# Values estimated by a neural network for possibly hypothetical materials (not calculations)

* Ti/In$_2$AsP(001) metal-semiconductor junction: ML-r²SCAN specific interface energy γ$_i$ -1.40 J/m2
* Hf2Au on ZnO(0001): ML-r²SCAN specific interface energy γ$_i$ -4.49 J/m2